Estimated by a model fitted to DFT

ML-HSE06 gives N on As's site next to Si on As's site in cubic BAs in F-43m a binding energy (positive if they attract) (N_As(0) + Si_As(-1) → N_As–Si_As(-1)) of 0.12 eV.
ML-r2SCAN gives Si(i)(0) in monoclinic HfO2 a hopping barrier for long-range diffusion of 2.43 eV.
ML-HSE06 gives the first-neighbour pair formed by F at an interstitial site and substitutional Hf on the Ga site in β-Ga2O3 in C2/m (remark: shallow levels aren't counted) a +1/0 charge-state transition energy above the VBM of 0.8 eV.
estimated HSE06 predicts that substitutional Sb on the Si site and As on the Si sublattice on neighbouring sites in 4H-SiC has a E_B (neutral) of -0.06 eV.